# Approximate values from a learned model for real and hypothetical materials

[ML-r²SCAN+rVV10] bilayer BaCNSBr(H2O) (remark: this method failed a lab check): work of separation = 0.510 J/m²
[ML-r²SCAN+rVV10] bilayer SnSe (remark: this method failed a lab check): work of separation = 0.494 J/m²
[ML-r²SCAN+rVV10] bilayer TaRhTe4 (remark: this method failed a lab check): work of separation = 0.356 J/m²
[ML-r²SCAN+rVV10] bilayer CoC2N2S2 (remark: this method failed a lab check): work of separation = 0.219 J/m²
[ML-r²SCAN+rVV10] bilayer AuSe (remark: this method failed a lab check): work of separation = 0.400 J/m²
[ML-r²SCAN+rVV10] bilayer Ta3GeTe6 (remark: this method failed a lab check): work of separation = 0.364 J/m²
[ML-r²SCAN+rVV10] bilayer CaBr2O4 (remark: this method failed a lab check): work of separation = 0.364 J/m²
[ML-r²SCAN+rVV10] bilayer WS2 (remark: this method failed a lab check): work of separation = 0.344 J/m²
[ML-r²SCAN+rVV10] bilayer Ni5ZrI2 (remark: this method failed a lab check): work of separation = 0.349 J/m²
[ML-r²SCAN+rVV10] bilayer As2PS5(SH) (remark: this method failed a lab check): work of separation = 0.232 J/m²
[ML-r²SCAN+rVV10] bilayer YTe2Se (remark: this method failed a lab check): work of separation = 0.387 J/m²
[ML-r²SCAN+rVV10] bilayer PdTeS (remark: this method failed a lab check): work of separation = 0.546 J/m²
[ML-r²SCAN+rVV10] bilayer TaFe2Te2 (remark: this method failed a lab check): work of separation = 0.370 J/m²
[ML-r²SCAN+rVV10] bilayer TaNi2Te3 (remark: this method failed a lab check): work of separation = 0.354 J/m²
[ML-r²SCAN+rVV10] bilayer NbTe4I (remark: this method failed a lab check): work of separation = 0.284 J/m²
[ML-r²SCAN+rVV10] bilayer PdIn2S4 (remark: this method failed a lab check): work of separation = 0.437 J/m²
[ML-r²SCAN+rVV10] bilayer LuTeCl (remark: this method failed a lab check): work of separation = 0.237 J/m²
[ML-r²SCAN+rVV10] bilayer Nb4Co2MnSe12 (remark: this method failed a lab check): work of separation = 0.349 J/m²
[ML-r²SCAN+rVV10] bilayer CoGeSe3 (remark: this method failed a lab check): work of separation = 0.306 J/m²
[ML-r²SCAN+rVV10] bilayer NaB(OH)4 (remark: this method failed a lab check): work of separation = 0.563 J/m²
[ML-r²SCAN+rVV10] bilayer CrPS4 (remark: this method failed a lab check): work of separation = 0.254 J/m²
[ML-r²SCAN+rVV10] bilayer YI3 (remark: this method failed a lab check): work of separation = 0.171 J/m²
[ML-r²SCAN+rVV10] bilayer TaTe2 (space group 160) (remark: this method failed a lab check): work of separation = 0.413 J/m²
[ML-r²SCAN+rVV10] bilayer TiBr (remark: this method failed a lab check): work of separation = 0.251 J/m²
[ML-r²SCAN+rVV10] bilayer VS2Cl2 (remark: this method failed a lab check): work of separation = 0.223 J/m²
[ML-r²SCAN+rVV10] bilayer TeCrSe5 (remark: this method failed a lab check): work of separation = 0.345 J/m²
[ML-r²SCAN+rVV10] bilayer GeAs2 (remark: this method failed a lab check): work of separation = 0.319 J/m²
[ML-r²SCAN+rVV10] bilayer Pt2BiSe2 (remark: this method failed a lab check): work of separation = 0.561 J/m²
[ML-r²SCAN+rVV10] bilayer NbLuSe5 (remark: this method failed a lab check): work of separation = 0.359 J/m²
[ML-r²SCAN+rVV10] bilayer TaRuS4 (remark: this method failed a lab check): work of separation = 0.364 J/m²
[ML-r²SCAN+rVV10] bilayer RuPtTe4 (remark: this method failed a lab check): work of separation = 0.583 J/m²
[ML-r²SCAN+rVV10] bilayer Sr3Cu2O4Br2 (remark: this method failed a lab check): work of separation = 0.317 J/m²